Surrogate-model predictions

F impurity in Al at T = 650 K by ML-DFT (r2SCAN) => Gibbs energy of GB segregation -0.74 eV
HgZn4Te5 [Cmc21], interstitial Hg by ML-r2SCAN+rVV10 with HSE06 band edges (remark: further charges may be stable) => (+/0) CTL above the VBM 0.86 eV
InPd6Pt5 [Immm] by ML-DFT (r2SCAN) => bare plasma frequency ω_pl 4.40 eV
RuAl(110)/SiC(11−20) (4H structure) by ML-r2SCAN+rVV10 with HSE06 band edges => electron injection barrier 1.63 eV
ZrTaNb2 [P4/mmm] by ML-DFT (r2SCAN) => bare plasma frequency ω_pl 6.77 eV
MgBr2(0001) on top of BaMg2Bi2(0001) by ML-r2SCAN+rVV10 (remark: this method failed a lab check) => ideal work of separation 0.19 J/m2
C12H11ClN4O2 [P-1] by ML-DFT (r2SCAN) => static relative permittivity 4.23
CdAl4As4S [R3m], Al–Cd antisite pair, charge: 0 by ML-r2SCAN+rVV10 => energy required to interchange two atoms on nearby lattice sites 0.41 eV
Tl2GeS3 [Cmc21] by ML-HSE06+D3 => clamped-ion dielectric permittivity ε(∞) 6.71
Cd2SiGe3Au4O16 [I41/a] by ML-r2SCANh => formation energy from the elements -1.24 eV/atom
LiHgAl3Sb4 [P-43m] by ML-r2SCAN+rVV10 => formation energy from the elements -0.21 eV/atom
BiNbTe4 [Pnna] by ML-r2SCAN+rVV10, without spin-orbit coupling, averaged at 300 K, over all directions => direction-averaged hole mass 0.88 m_0
(1 3 1) Ce2Co2As surface [Cmmm] by ML-RPBE => DFT-RPBE CO adsorption energy -1.69 eV
InGaSb (In fraction 0.0625)–In0.4375Al0.5625As0.125Sb0.875 heterointerface, strained to InAs0.125Sb0.875 (001) by ML-HSE06+SOC (remark: this method failed a lab check) => valence band offset (In0.0625Ga0.9375Sb relative to In0.4375Al0.5625As0.125Sb0.875) 0.37 eV
InGaAs (In fraction 0.9375)–In0.375Ga0.625As0.25P0.75 heterointerface, strained to InP (001) by ML-HSE06+SOC (remark: this method failed a lab check) => valence band offset (In0.9375Ga0.0625As relative to In0.375Ga0.625As0.25P0.75) 0.25 eV
Li2Ag2CeS4 [C2/m] by ML-DFT (r2SCAN) => average electron effective mass 33 m_0
a-Hf0.41Sr0.37Ti0.22Ox by ML-r2SCAN+rVV10 (remark: a learned potential made the glass) => formation energy -3.54 eV/atom
NaBi3O2(VO4)2 [P1] by ML-hybrid DFT (HSE06) => estimated E_gap 3.76 eV
(0 0 1) Ag2MgSnSe2S2 surface [P21] by ML-RPBE => RPBE adsorption energy of N 2.21 eV
K5NaCe2(SeO4)6 [C2/m] by ML-hybrid DFT (HSE06) => clamped-ion dielectric permittivity ε(∞) 2.61
(0 2 1) CaZrV2O8 surface [C2/c] by ML-r2SCAN+rVV10 => surface energy σ 0.88 J/m2
(0 0 1) Ca3Au4Ga7 surface [C2/m] by ML-RPBE => RPBE adsorption energy of N 0.18 eV
BO [C2/m] by ML-r2SCAN+rVV10 => isotopically pure average lattice thermal conductivity at 300 K (r2SCAN, BTE) 75 W/(m K)
(1 1 0) YHf2Sc2InS10 surface [P-42m], from the bulk band edges by ML-r2SCAN+rVV10 => E_vac − E_VBM 6.10 eV
Cu(111)/Sr-terminated SrHfO3(101) (orthorhombic perovskite type) by ML-r2SCAN+rVV10 with HSE06 band edges => electron injection barrier 2.64 eV
β-Al0.25In0.5Ga1.25O3–β-(Al0.125Ga0.875)2O3 heterointerface, strained to β-In0.5Ga1.5O3 (010) by an ML model of a dielectric-dependent hybrid+SOC (remark: this method failed a lab check) => conduction band offset (β-Al0.25Ga1.75O3 relative to β-Al0.25In0.5Ga1.25O3) 0.34 eV
amorphous Sc0.6Mg0.4O1.3 on InP by ML-r2SCAN with hybrid band edges (remark: a learned potential made the glass; this method failed a lab check) => conduction band offset (Sc0.6Mg0.4O1.3 relative to InP) 2.58 eV
crystalline Zr3Hf on amorphous HfSiO4 by ML-DFT (r2SCAN) (remark: a learned potential made the glass) => rigid work of separation 3.15 J/m2
Ti3AlC2(0001) on a BaF2(110) substrate by ML-r2SCAN+rVV10 with HSE06 band edges (remark: this method failed a lab check) => electron injection barrier 1.40 eV
Mg6Co16Ge7 [Fm-3m] by ML-r2SCAN, quasi-harmonic to first order => mean linear thermal expansion coefficient at 300 K from r2SCAN 12.7 ppm/K
VGa2 [I41/amd] by ML-DFT (r2SCAN) => ρ(300 K) 40.4 μΩ cm
Cs6MgAl3Te9AsSe4 [P-1] by ML-HSEsol => formation energy from the elements -0.93 eV/atom